Provenance: each value below was estimated by a machine-learned model emulating the named method, and none was calculated or measured. Some random noise has been added.

If surrogate r2SCAN is used for a layer of Mo(110) on a substrate of SiO2(0001) (quartz structure) with a sheet density of 7.3e14 S atoms per cm² sandwiched between them (remark: not checked against measurements), the resulting relaxed work of adhesion is 0.17 J/m2.
In this work, the work of separation (relaxed, with the impurity staying on whichever surface gives the lower energy) for the interface between K(110) and rock salt-type TaN(110) containing 4.1 atoms/nm² of F (remark: not checked against measurements) at the surrogate r2SCAN level is 0.92 J/m2.
As for the TiN(001)/WB(112) (α-MoB structure) interface with 9.1 Zr atoms per square nanometre (remark: this method has passed no lab check, and failed one on pairs that react), the work of adhesion (energy per area to part the interface into relaxed surfaces, leaving the impurity where the energy is lower) with surrogate r2SCAN+rVV10 comes out at 3.14 J/m2.
Estimated relaxed adhesion energy (work per area to split the interface, minimized over which surface keeps the impurity) for the Sn(100)/B-ended ZrB2(0001) (aluminium diboride structure) interface with an amount of Mg equivalent to 0.50 ML (remark: this method has passed no lab check, and failed one on pairs that react) (surrogate r2SCAN+rVV10): 1.8 J/m2.
The surrogate r2SCAN+rVV10 result for the relaxed work of separation (cost per unit area of detaching the film, with the impurity on the more favourable face) of the W(110)/AlF3(01-12) (rhombohedral trifluoride structure) junction incorporating an amount of H equivalent to 0.80 ML (remark: this method failed a lab check: a work of adhesion's change between two substrates) is about 0.6 J/m2.
